Approximate values from a learned model for real and hypothetical materials (not first-principles results)

1. Ba<sub>0.5</sub>Pb<sub>0.5</sub>ZrO<sub>3</sub>/Ba<sub>0.5</sub>Sr<sub>0.5</sub>Zr<sub>0.75</sub>Sn<sub>0.25</sub>O<sub>3</sub>, strained to SmScO<sub>3</sub> (001): an ML model of a dielectric-dependent hybrid + spin-orbit coupling (remark: this method failed a lab check) valence band offset E<sub>v</sub>(Ba<sub>0.5</sub>Pb<sub>0.5</sub>ZrO<sub>3</sub>) − E<sub>v</sub>(Ba<sub>0.5</sub>Sr<sub>0.5</sub>Zr<sub>0.75</sub>Sn<sub>0.25</sub>O<sub>3</sub>) 1.19 eV
2. K<sub>0.5</sub>Na<sub>0.5</sub>Ta<sub>0.75</sub>Sb<sub>0.25</sub>O<sub>3</sub>/La<sub>0.5</sub>Y<sub>0.5</sub>AlO<sub>3</sub>, strained to K<sub>0.5</sub>Ag<sub>0.5</sub>TaO<sub>3</sub> (001): an ML model of a dielectric-dependent hybrid + spin-orbit coupling (remark: this method failed a lab check) valence band offset E<sub>v</sub>(K<sub>0.5</sub>Na<sub>0.5</sub>Ta<sub>0.75</sub>Sb<sub>0.25</sub>O<sub>3</sub>) − E<sub>v</sub>(La<sub>0.5</sub>Y<sub>0.5</sub>AlO<sub>3</sub>) -0.23 eV